Machine-learning estimates, not calculations

Formula & Theory & Remark & Result \\
\hline
Fm-3m RbCl(100) on R-3m YOF(01-12) & ML-r2SCAN+rVV10 & - & separation work 0.33 J/m^2 \\
HfGe₂ (021) on a LiF (100) substrate & ML-r2SCAN+rVV10 & this method failed a lab check: work of separation & separation work 0.26 J/m^2 \\
MgF₂ (100)/Sr (111) interface & ML-r2SCAN+rVV10 & this method failed a lab check: a work of adhesion's change between two substrates & ideal work of separation (W_sep) 0.43 J/m^2 \\
VTc (110) on a ZrW₂ (110) substrate & ML-r2SCAN+rVV10 & - & separation work 5.23 J/m^2 \\
CdF₂ (111)/Au (111) interface & ML-r2SCAN+rVV10 & this method failed a lab check: a work of adhesion's change between two substrates & ideal work of separation (W_sep) 0.61 J/m^2 \\
P63/mmc Mo2GaC(10-10) on Pnma GdAlO3(001) & ML-r2SCAN+rVV10 & this method failed a lab check: work of separation & separation work 1.12 J/m^2 \\
KH (110) on a BaSrTi₂O₆ (100) [perovskite (110)] substrate & ML-r2SCAN+rVV10 & - & separation work 0.75 J/m^2 \\
Pd (100) on an AgAlTe₂ (110) substrate & ML-r2SCAN+rVV10 & this method failed a lab check: work of separation & separation work 2.2 J/m^2 \\
Y₂C (0001) on a SiTe₂ (0001) substrate & ML-r2SCAN+rVV10 & - & separation work 3.03 J/m^2 \\
tetragonal zirconia-type ZrO₂ (001)/Sc (0001) interface & ML-r2SCAN+rVV10 & this method failed a lab check: a work of adhesion's change between two substrates & ideal work of separation (W_sep) 2.62 J/m^2 \\
MoO₃ (100) on a Mg₂Si (110) substrate & ML-r2SCAN+rVV10 & - & separation work 2.11 J/m^2 \\
V (111) on a FePt (100) substrate & ML-r2SCAN+rVV10 & - & separation work 6.11 J/m^2 \\
Fm-3m LaSe(100) on I-42d ZnGeP2(110) & ML-r2SCAN+rVV10 & this method failed a lab check: work of separation & separation work 1.54 J/m^2 \\
Cu₃Au (100) on a HfSe₃ (001) substrate & ML-r2SCAN+rVV10 & this method failed a lab check: work of separation & separation work 1.43 J/m^2 \\
CuAl₂ (110) on a ZnTe (110) substrate & ML-r2SCAN+rVV10 & this method failed a lab check: work of separation & separation work 0.81 J/m^2 \\
Fd-3m MgCu2(111) on P-3m1 BaMg2As2(0001) & ML-r2SCAN+rVV10 & this method failed a lab check: work of separation & separation work 1.45 J/m^2 \\